Machine-learning estimates for known or invented materials (not first-principles results).

## AlAs0.875Sb0.125/Al0.5Ga0.5As0.6875Sb0.3125 heterojunction on AlP0.0625Sb0.9375(001)
ML-HSE06 + SOC results
remark: this method failed a lab check
valence band offset (AlAs0.875Sb0.125 relative to Al0.5Ga0.5As0.6875Sb0.3125): -0.31 eV

## In0.0625Ga0.9375N/In0.0625Al0.6875Ga0.25N on GaN(10−10)
ML-HSE06 + SOC results
remark: this method failed a lab check
valence band offset (In0.0625Ga0.9375N relative to In0.0625Al0.6875Ga0.25N): 0.40 eV

## In0.75Ga0.25As/GaAs0.5Sb0.5 on Ge(110)
ML-HSE06 + SOC results
remark: this method failed a lab check
valence band offset (In0.75Ga0.25As relative to GaAs0.5Sb0.5): -0.31 eV

## In0.25Al0.75As0.3125Sb0.6875/AlSb heterojunction on AlSb(110)
ML-HSE06 + SOC results
remark: this method failed a lab check
valence band offset (In0.25Al0.75As0.3125Sb0.6875 relative to AlSb): 0.01 eV

## Hg0.25Cd0.75S/In0.25Al0.75As heterojunction on InP(001)
ML-HSE06 + SOC results
remark: this method failed a lab check
valence band offset (Hg0.25Cd0.75S relative to In0.25Al0.75As): -0.87 eV

## In0.625Al0.375As0.5P0.5/AlSb heterojunction on Zn0.625Cd0.375Se(001)
ML-HSE06 + SOC results
remark: this method failed a lab check
valence band offset (In0.625Al0.375As0.5P0.5 relative to AlSb): -0.97 eV

## Zn0.375Cd0.625Se/In0.875Al0.125As0.375P0.625 on InP(001)
ML-HSE06 + SOC results
remark: this method failed a lab check
valence band offset (Zn0.375Cd0.625Se relative to In0.875Al0.125As0.375P0.625): -0.49 eV

## In0.4375Ga0.5625P/Ge heterojunction on GaAs0.375P0.625(001)
ML-HSE06 + SOC results
remark: this method failed a lab check
valence band offset (In0.4375Ga0.5625P relative to Ge): -1.06 eV